Values estimated by a neural network for real and hypothetical materials (not calculations).

With ML-r²SCAN+rVV10, we obtain for the (0001) surface of Fe5Si2 (space group R-3m) an E_vac − E_F of 4.25 eV.
With an ML model of a dielectric-dependent hybrid with spin–orbit coupling, we obtain for the AgSbO3/SrZr0.75Ti0.25O3 heterojunction, pseudomorphic on LaInO3(001) (remark: this method failed a lab check) a valence-band edge of AgSbO3 above that of SrZr0.75Ti0.25O3 of 0.79 eV.
Calculations on In9Sn3Ge2Pd6 (space group R3m, rhombohedral) with ML-r²SCAN+rVV10 yield a predicted electronic band gap of 0.00 eV.
Calculations on a Mo(110) contact to ML Bi2Te3 with ML-r²SCAN+rVV10 yield a work of separation without relaxation of 3.06 J m-2.
Calculations on CoMnWO6 (space group P-31c, trigonal) with ML-r²SCAN+U (remark: without LO-TO splitting) yield an ω_max(Γ) of 801 1/cm.
With ML-r²SCAN+rVV10 with HSE06 band edges, we obtain for Ga substituting for S in InHfSbS5 (space group P21/m, monoclinic) (remark: further charges may be stable) an E(1+/0) - E_VBM of 1.16 eV.
With ML-DFT (r2SCAN), we obtain for La2Pt4Sn3Bi (space group P-4m2) an ω_p of 4.16 eV.
With ML-DFT (r2SCAN), we obtain for the (010) surface of Bi2O3 (space group Pccn) a surface energy γ of 0.24 J m-2.
Calculations on the SrHf0.5Sn0.5O3/BiGaO3 heterojunction, pseudomorphic on YInO3(001) with an ML model of a dielectric-dependent hybrid with spin–orbit coupling (remark: this method failed a lab check) yield a valence-band edge of SrHf0.5Sn0.5O3 above that of BiGaO3 of -1.52 eV.
Calculations on Ti4TaB6 (space group P6/mmm) with ML-DFT (r2SCAN) yield an ω_p of 4.05 eV.
With ML-DFT (r2SCAN), we obtain for amorphous aluminum titanium oxynitride (Al0.85Ti0.15O1.165N0.273) (remark: a learned potential made the glass) an E_form of -2.72 eV atom⁻¹.
With ML-DFT (r2SCAN), we obtain for ZnIn2SnP4 (space group I-4) a high-frequency dielectric constant ε_∞ of 10.2.
Calculations on As vacancy in BaAl4As4Se (space group R3m) with ML-hybrid DFT (HSE06) (remark: further charges may be stable) yield an acceptor ionization energy (0/1−) of 1.54 eV.
Calculations on amorphous As0.87Ge0.09Si0.04 with ML-r²SCAN+rVV10 (remark: a learned potential made the glass) yield a density of 4.70 g/cm3.
With ML-DFT (r2SCAN), we obtain for Ti21CrGa6C7 (space group Pm-3m, cubic) a G of 103 GPa.
With ML-hybrid DFT (HSE06), we obtain for BiAlO3(101) (space group Pcca, orthorhombic) (from the bulk band edges) a valence band maximum below the vacuum level of 6.61 eV.